Estimates, from a fitted model

Columns: ML-estimated static dielectric constant; ML-estimated incompressibility [GPa]; ML-estimated volume per atom V₀ [Å³]; ML-estimated Debye temperature [K]; ML-estimated energy of formation [eV per atom]
Yb0.01Eu0.99CrO3 (Pnma), 19.3, 184, 11.20, 493, -2.98
Cs2ZrO3, 12.4, 47.5, 21.9, 233, -2.76
TmHO (F-43m), 13.4, 121, 11.81, 399, -2.55
Ba3Lu2I3Cl9, 8.6, 26.9, 31.5, 164, -2.53
Ca5Se3O14, 9.6, 71, 13.54, 406, -2.23
LaVTiS6, 25.9, 61, 20.9, 300, -1.48
SbI5 (P63/mmc), 8.9, 8.9, 44.4, 97.0, -0.17
BrCF, 4.07, 7.6, 20.8, 140, -0.53
Gd0.04Y0.96VO4, 10.6, 132, 13.36, 466, -3.21
KLiEuTaO5, 17.4, 89, 13.46, 362, -3.00
Gd3Mg2Te3O14, 14.0, 131, 12.65, 430, -2.54
SmTl2F5, 19.4, 34.3, 18.63, 186, -2.97
DyNbTiO6, 27.0, 155, 12.03, 482, -3.36
Sr3LaV3O12 (R-3), 11.3, 77, 14.62, 375, -3.08
Al6ZnGa2SiP10, 10.3, 87, 20.1, 473, -0.63
Zn4Ho6O13, 13.2, 140, 13.63, 393, -3.17
Al0.3Cd0.7O, 9.9, 124, 13.48, 359, -2.00
Na4DyTa3O11, 30.6, 107, 13.06, 419, -2.94
NiAs2F12, 4.16, 20.4, 12.86, 260, -2.22
LaBiO3, 36.0, 74, 16.50, 264, -2.50
Na2MgGeO4, 6.7, 68, 13.36, 454, -2.35
LiLa2NbO6, 28.7, 99, 12.82, 396, -3.34
Ca5Ta2Nb2O15, 34.0, 136, 12.56, 486, -3.27
AgTa0.25Nb0.75O3, 249, 151, 12.23, 371, -2.10